Estimates from a network trained on simulations for real and hypothetical materials (not calculations):

Compound, Symmetry, Functional, Result
Li2AgPaSe4, P2/m, ML-r2SCAN, distance to the next valence band 0.432 eV
rhombohedral DyTl₂RbBr₆, "R3, no. 146", ML-r²SCAN+rVV10 shifted to the HSE06 gap, efficiency of an ideal solar cell 0.5 μm thick by direct absorption 0.0 %
monoclinic La₄NiGe₂Pd, "P2₁/m, no. 11", ML-r2SCAN, interband ε2 (1 eV) 27.7
tetragonal In₂Ca₁₂GeTe₇As₆, "I4̄, no. 82", ML-r²SCAN+rVV10 and r²SCAN, electron Frohlich coupling 1.51
tetragonal Al₂CuMo, "P4/mmm, no. 123", ML-r2SCAN, interband ε2 (5 eV) 11.6
tetragonal Au₈Mn₄Ce, "I4/mmm, no. 139", ML-r2SCAN, Debye temperature 190 K
Mg2CuZn3, P63/mmc, ML-r2SCAN, resistivity times mean free path along best axis 11.6 ×10⁻¹⁶ Ω m²
rhombohedral Y₄Co₁₂BSb₂Au, "R3̄m, no. 166", ML-r2SCAN, elastic constant (C33) 213 GPa
Ba2InTaTe6, Pbam, ML-r²SCAN+rVV10, elastic constant (C44) 16.6 GPa
tetragonal Ag₃U₈Th₄Nd₃, "P4/mmm, no. 123", ML-r2SCAN, absorption of a small sphere in water (400 to 700 nm) 12.3 μm²/μm³
monoclinic AcLa₂K₃O₆, "C2/m, no. 12", ML-r²SCAN+rVV10 shifted to the HSE06 gap, Abbe number 36.2
hexagonal Be₃FeO₄, "P6̄2c, no. 190", ML-r2SCAN, electron Frohlich coupling 3.8
tetragonal Ir₄CaC₃, "P4/mmm, no. 123", ML-r2SCAN, magnetisation 0.025 T
tetragonal Mg₂Ga₃, "P4/mbm, no. 127", ML-r2SCAN, elastic constant (C13) 42 GPa
orthorhombic Rh₆YGeSi₃, "Pnnm, no. 58", ML-r2SCAN, resistivity times mean free path 26.6 ×10⁻¹⁶ Ω m²
hexagonal Na₂TiZr₆, "P6̄2m, no. 189", ML-r2SCAN, longitudinal sound speed 4.36 km/s